monoclinic RhFe5B2O12 in P21/m, vacancy-mediated O self-diffusion, ion charge: -2, path: the easiest
functional: ML-r2SCAN on a learned potential's paths
migration barrier Em: 1.2 eV

amorphous Si46Sb17Se37
functional: ML-r2SCAN+rVV10
remark: a learned potential made the glass
ΔE_form: -0.1 eV per atom